Provenance: each value below was estimated by a machine-learned model emulating the named method, and none was calculated or measured. Some random noise has been added.

The short answer is that the ML-HSE06 stepwise interstitial binding energy for an interstitial Ru atom bound to a monovacancy with two Al substituted in its first shell in silicon (remark: all defects neutral) is 2.6 eV.
The ML-HSE06 cumulative binding energy for a monovacancy with two Mg and one As substituted in its first shell in germanium (remark: all defects neutral) is 4.3 eV.
The neutral complex binding energy that ML-HSE06 assigns to the Mg_Si substitutional defect paired with Cu on the Ge sublattice at nearest-neighbour distance in SiGe, ordered as zinc blende (the real alloy is random) is 1.4 eV.
Q: What is the ML-HSE06 defect-defect binding energy for a pair of adjacent defects in germanium comprising an extra W atom between lattice sites and the Zn_i defect (remark: all defects neutral)? A: 1.3 eV.
For a monovacancy with two As substituted in its first shell in Ge (Fd-3m) after capturing an extra Nb atom between lattice sites, ML-HSE06 gives the interstitial trapping energy (energy before capture minus energy after, neutral charge states throughout) as about 2.69 eV.
